Estimates from a network trained on simulations for real and hypothetical materials:

ML-r2SCAN+rVV10 gives the (110) Mn32NAs31 surface (No. 215) a surface energy of 1.02 J/m².
ML-r2SCAN with HSE06 band edges predicts that BP(001) with an IrGa overlayer (remark: this method failed a lab check) has an electron barrier of 1.29 eV.
ML-r2SCAN predicts that Ca2InGaS5 (No. 36) has an estimated band gap of 2.39 eV.
ML-r2SCAN+rVV10 gives glassy Si20.5Al10.1La5.4O64.1 (remark: a learned potential made the glass) a formation energy of -3.16 eV/atom.
ML-G0W0 with spin-orbit coupling predicts that Sc2Sn2O5 (No. 7) has an estimated band gap of 2.91 eV.
ML-r2SCAN predicts that largely disordered SrW on amorphous HfO2 (remark: a learned potential made the glass) has a unrelaxed work of separation of 3.05 J/m².
ML-r2SCAN predicts that Cd2SiO4 (No. 95) has a mean lattice thermal conductivity with one isotope of each element at 300 K by the Boltzmann equation in r2SCAN of 4.4 W/(m K).
ML-r2SCAN+rVV10 gives amorphous Ti70Ta23Al7 oxide (remark: a learned potential made the glass) a formation energy of -3.22 eV/atom.